Task: estimate the ML-DFT-r2SCAN result for the (010) surface of Ca3O2 in Pmmn.
Answer: surface energy γ 0.61 J m-2